LiCaAs (111) (space group Pnma), from the bulk band edges
functional: ML-r2SCAN
ionization energy: 3.33 eV

Sb2O5 (space group P21), (100) surface, from the bulk band edges
functional: ML-r2SCAN
ionization energy: 8.69 eV

Be3Te2O (space group Cc), (010) surface, from the bulk band edges
functional: ML-HSE06
ionization energy: 5.63 eV

BaGe(PO4)2 (space group C2/m), (11-2) surface, from the bulk band edges
functional: ML-r2SCAN
ionization energy: 8.12 eV

Ba5AgO6 (131) (space group C2/m), from the bulk band edges
functional: ML-r2SCAN
ionization energy: 3.23 eV

AlVO3 (001) (space group Pnma), from the bulk band edges
functional: ML-r²SCAN+U
ionization energy: 4.88 eV

NiTiF6 (2-1-13) (space group P-31m), from the bulk band edges
functional: ML-HSE06
ionization energy: 10.46 eV

ErPb3Mo4O12 (100) (space group Im-3), from the bulk band edges
functional: ML-r²SCAN+U
remark: 4f levels left out
ionization energy: 4.22 eV

AgBiS2 (space group R-3m), (01-12) surface, from the bulk band edges
functional: ML-r2SCAN
ionization energy: 5.04 eV

calcium pyrophosphate (011) (space group Pnma), from the bulk band edges
functional: ML-HSE06
ionization energy: 6.82 eV

HgTiO3 (space group P-1), (001) surface, from the bulk band edges
functional: ML-HSE06
ionization energy: 7.33 eV

Li2MgSiS4 (010) (space group Pmn21), from the bulk band edges
functional: ML-HSE06
ionization energy: 6.66 eV

Rb2Li2GeO4 (space group P-1), (011) surface, from the bulk band edges
functional: ML-r2SCAN
ionization energy: 3.88 eV

Ge2SO6 (110) (space group C2/c), from the bulk band edges
functional: ML-r²SCAN+U
ionization energy: 7.52 eV

MgGeS3 (001) (space group P21/c), from the bulk band edges
functional: ML-r²SCAN+rVV10
ionization energy: 6.67 eV

VAs2O7 (space group Fdd2), (120) surface, from the bulk band edges
functional: ML-r²SCAN+U
ionization energy: 7.94 eV

Bi2OSe2 (001) (space group P4/nmm), from the bulk band edges
functional: ML-r²SCAN+rVV10
ionization energy: 5.44 eV

Be4TeO7 (110) (space group F-43m), from the bulk band edges
functional: ML-r2SCAN
ionization energy: 8.68 eV

LiSrPrTeO6 (space group Cm), (001) surface, from the bulk band edges
functional: ML-HSE06
remark: 4f levels left out
ionization energy: 5.90 eV

RbPrTe4 (100) (space group P4/nbm), from the bulk band edges
functional: ML-HSE06
remark: 4f levels left out
ionization energy: 4.30 eV

Ca2Cu3O4Cl2 (space group I4/mmm), (103) surface, from the bulk band edges
functional: ML-HSE06
ionization energy: 5.60 eV

Ba2ZnSbAs (001) (space group P21/m), from the bulk band edges
functional: ML-HSE06
ionization energy: 2.46 eV

lutetium niobate (110) (space group I41/amd), from the bulk band edges
functional: ML-HSE06
ionization energy: 9.05 eV

SnGe2Si2 (space group I-4), (110) surface, from the bulk band edges
functional: ML-HSE06
ionization energy: 4.92 eV